Estimated by a model fitted to DFT

When the B_Hf-Be_Hf pair in ferroelectric orthorhombic HfO2 is calculated with ML-predicted HSE06, the binding energy (positive if they attract) (B_Hf(0) + Be_Hf(0) → B_Hf–Be_Hf(0)) is 1.52 eV.